At the ML-r2SCAN meta-GGA level, the (101) surface of LaErO3 in Pnma shows an E_surf of 1.30 J m-2.